This document contains no calculations or measurements, only machine-learned estimates of what each named method would give. Some random noise has been added.

The short answer is that the surrogate r2SCAN+rVV10 relaxed work of separation (impurity left on the energetically preferred surface) for the Fe(110)/RuSi(110) (caesium chloride structure) stack with Cl at an areal density of 11.1 nm^-2 between the layers (remark: this method has passed no lab check, and failed one on pairs that react) is 0.6 J/m2.
If surrogate r2SCAN+rVV10 is used for Ir(111) on Ta2O5(110) (B-type pentoxide structure) with 8.2 atoms of P per square nanometre trapped beneath the film (remark: this method failed a lab check: a work of adhesion's change between two substrates), the resulting relaxed work of separation is 0.6 J/m2.
For a system consisting of wurtzite-type AlN(10-10) covered first with N at 2.8 atoms per nm² and then with Bi(0001) (remark: not checked against measurements), the surrogate r2SCAN work of separation after relaxation is about 0.64 J/m2.
Property: relaxed interfacial work of separation; system: V(110) in contact with Y2O3(110) (bixbyite structure) across an interface containing an amount of B equivalent to 0.42 ML (remark: not checked against measurements); surrogate r2SCAN value: 1.69 J/m2.
